# A fitted model's guesses

Q: What does ML-r2SCAN give for non-crystalline (Al$_{0.87}$Sc$_{0.13}$)$_{2}$O$_{3}$ (remark: a learned potential made the glass)?
A: The static dielectric constant is 9.7.